Output of a DFT surrogate for possibly hypothetical materials (not calculations):

Task: estimate the ML-r2SCAN with HSE06 band edges result for a selenium self-interstitial in tetragonal CoInSe2 (No. 122) (remark: further charges may be stable).
Answer: (0/+) CTL above the VBM 0.40 eV

Q: What does ML-r2SCAN+rVV10 give for AgMgGaS3 (Cc)?
A: The predicted band-gap energy is 2.11 eV.